Machine-learning estimates, not calculations

compound & method & remark & work of separation per unit area [J/m^2] \\
\hline
film of cubic Ca(111) on cubic VN(100) & ML-r²SCAN+rVV10 & - & 1.43 \\
film of NaTl-type LiGa(110) on cubic BaZrO$_3$(110) & ML-r²SCAN+rVV10 & this method failed a lab check: work of separation & 1.38 \\
film of monoclinic V$_2$O$_5$(001) on orthorhombic Li$_2$PdO$_2$(001) & ML-r²SCAN+rVV10 & - & 0.76 \\
film of hexagonal WS$_2$(0001) on rhombohedral Ge$_4$As$_2$Te$_7$(0001) & ML-r²SCAN+rVV10 & - & 0.29 \\